a-Si–Y–La–O–N (31.6 at.% Si, 4.1 at.% Y, 1.5 at.% La, 45.2 at.% O and 17.6 at.% N) | ML-HSE (remark: a learned potential made the glass) | estimated electronic gap counting tail states 4.62 eV